# Learned estimates of DFT results for materials that may not exist (not first-principles results)

Calculations on NbSnCrO6 (100) [No. 102] (from the bulk band edges) with ML-HSE06 yield an ionization energy of 8.66 eV.